CsSr₄YAs₄ [#10] was studied in ML-r2SCAN meta-GGA, where its average lattice thermal conductivity κ_L at 300 K without isotope scattering (Boltzmann transport equation, r2SCAN) equals 0.91 W m-1 K-1. Within ML-r2SCAN meta-GGA, Sc₄CoPt₃ [#47] is found to have a shear modulus G of 55 GPa. Within ML-r2SCAN+rVV10, Na(110) on top of K-terminated KMgF₃(001) (remark: this method failed a lab check) is found to have a W_sep of 0.19 J m⁻². NaAgSeSO₈ [#146] was studied in ML-r2SCAN meta-GGA, where its clamped-ion permittivity ε_∞ computed with the r2SCAN functional equals 2.92. Ga2GeS4 [R-3] was studied in ML-G0W0 with spin-orbit coupling, where its estimated band-gap energy equals 2.71 eV. the In₀.₄₃₇₅Ga₀.₅₆₂₅As₀.₆₈₇₅P₀.₃₁₂₅–HgSe heterointerface, pseudomorphic on In₀.₂₅Al₀.₇₅As(001) was studied in ML-HSE06 + spin-orbit coupling (remark: this method failed a lab check), where its valence band offset ΔE_v (positive if lower in HgSe) equals -0.11 eV. Within ML-r2SCAN meta-GGA, the (110) surface plane of MgAl₄O₇ [#15] (from the bulk band edges) is found to have an ionization potential (IP) of 7.02 eV. Within ML-r2SCAN meta-GGA, the (110) surface plane of RbIr₃O₆ [#76] is found to have a COOH adsorption energy (r2SCAN) of -2.04 eV. Within ML-r2SCAN meta-GGA, Si₃Ni₃Ge₈RuPt₉ [#26] is found to have a compression modulus of 178 GPa. a-Al₀.₇₂Hf₀.₂₂Si₀.₀₆O₁.₅₂N₀.₀₈ was studied in ML-r2SCAN+rVV10 (remark: a learned potential made the glass), where its ρ equals 4.88 g/cm3. Within ML-r2SCAN+rVV10, Re(0001) on top of Sr-terminated SrHfO₃(101) (remark: this method failed a lab check) is found to have a W_sep of 1.07 J m⁻². Ga₂OF₄ [#9] was studied in ML-r2SCAN meta-GGA, where its m_e* equals 0.43 m0.